Machine-learning estimates, not calculations

crystal & case & method & remark & result \\
\hline
α-GaN & nearest-neighbor pair of La in place of one Ga atom and Fe replacing a Ga atom & estimated HSE06 & - & E_B (neutral) 0.13 eV \\
baddeleyite-type HfO2 & Na atom at an interstitial site beside a Be atom occupying a Hf site & surrogate HSE06 & shallow levels aren't counted & location of ε(+1/-1) above the valence band edge 1.15 eV \\